Approximate values from a learned model (not simulated directly)

| Formula | Symmetry | Theory | Remark | Result |
|---|---|---|---|---|
| MoSSe monolayer (Se side down)/TiTe2 interface | - | ML-r²SCAN+rVV10 | - | unrelaxed work of separation W_sep 0.28 J/m² |
| CdNiGe2O6 | Cmmm | ML-r²SCAN+U | - | ε(0) 12.0 |
| amorphous La41Sc36As23 oxide | - | an ML model of a learned potential | - | mass density (ρ) 4.99 g cm⁻³ |
| In0.5Al0.5As0.9375Sb0.0625/Al0.5In0.5As heterojunction (substrate: In0.82Al0.18As(001)) | - | ML-HSE06+SOC | this method failed a lab check | hole barrier from In0.5Al0.5As0.9375Sb0.0625 into In0.5Al0.5As 0.07 eV |